Learned estimates of DFT results for possibly hypothetical materials

With ML-HSE, we obtain for the (110) surface plane of lithium orthoantimonate (C2/c, No. 15) (from the bulk band edges) an ionization potential of 7.33 eV.
Calculations on the (010) surface plane of CsNa2Al2H8RhF4 (Cm, No. 8) (from the bulk band edges) with ML-r²SCAN yield an ionization potential of 5.22 eV.
With ML-r2SCAN+U, we obtain for the (001) surface plane of Ti2P2O7 (C2/m, No. 12) (from the bulk band edges) an ionization potential of 5.46 eV.
With ML-HSE, we obtain for the (101) surface of Cd2SiAs4 (Pnma) (from the bulk band edges) an ionization potential of 4.70 eV.
Calculations on the (10-10) surface plane of CaHfCl6 (P-31c, No. 163) (from the bulk band edges) with ML-r2SCAN+rVV10 yield an ionization potential of 8.43 eV.
Calculations on the (010) surface plane of BiNO4 (P21/m, No. 11) (from the bulk band edges) with ML-HSE yield an ionization potential of 8.56 eV.
With ML-r²SCAN, we obtain for the (101) surface plane of Cu3Gd(BO3)3 (Pmm2, No. 25) (from the bulk band edges) an ionization potential of 5.83 eV.
With ML-HSE, we obtain for the (0001) surface of Ba4Pa2O9 (P63/m) (from the bulk band edges) an ionization potential of 3.75 eV.
Calculations on the (10-1) surface plane of CrNb3O6 (P1, No. 1) (from the bulk band edges) with ML-HSE yield an ionization potential of 4.21 eV.
With ML-r²SCAN, we obtain for the (100) surface plane of Rb2RaF4 (Pnma, No. 62) (from the bulk band edges) an ionization potential of 6.19 eV.
With ML-r2SCAN+rVV10, we obtain for the (012) surface of SbCoS3 (P21/m) (from the bulk band edges) an ionization potential of 5.26 eV.
With ML-HSE, we obtain for the (33-1) surface plane of CaZn2Se3 (Cc, No. 9) (from the bulk band edges) an ionization potential of 6.02 eV.
With ML-r²SCAN, we obtain for the (130) surface plane of BaIn2Si3O10 (P21/m, No. 11) (from the bulk band edges) an ionization potential of 7.34 eV.
With ML-r2SCAN+U, we obtain for the (001) surface of Ca3Al4V6O24 (P-1) (from the bulk band edges) an ionization potential of 7.67 eV.
With ML-HSE, we obtain for the (001) surface plane of Ag2CdGeS2Se2 (C2, No. 5) (from the bulk band edges) an ionization potential of 5.73 eV.
Calculations on the (100) surface plane of LiAgGa2S4 (Pmn21, No. 31) (from the bulk band edges) with ML-r²SCAN yield an ionization potential of 6.27 eV.